Estimates for ideal, clean interfaces

Crystal	Theory	Remark	Separation work [J m⁻²]
Im-3m Ir3Ge7(100) on Imm2 Cu2SnTe3(010)	surrogate r²SCAN+rVV10	-	1.02
hexagonal ScB$_{2}$(11$\bar{2}$0) grown on hexagonal WC(10$\bar{1}$0)	surrogate r²SCAN+rVV10	-	4.3
cubic Ca(110) grown on tetragonal Ta$_{2}$B(001)	surrogate r²SCAN+rVV10	-	2.18
P-3m1 TiSe2(0001) on P-3m1 MgCl2(0001)	surrogate r²SCAN+rVV10	this method failed a lab check: work of separation	0.23
hexagonal NbN(10$\bar{1}$0) grown on CsCl-type NdCd(110)	surrogate r²SCAN+rVV10	-	2.34
orthorhombic Ag$_{2}$GeS$_{3}$(100) grown on tetragonal Cs$_{2}$HgO$_{2}$(110)	surrogate r²SCAN+rVV10	-	0.47
P63/mmc AlTi4N3(0001) on P3221 SiO2(10-10)	surrogate r²SCAN+rVV10	this method failed a lab check: work of separation	3.76
Pnma Sr3SiO(100) on F-43m CdS(110)	surrogate r²SCAN+rVV10	-	1.51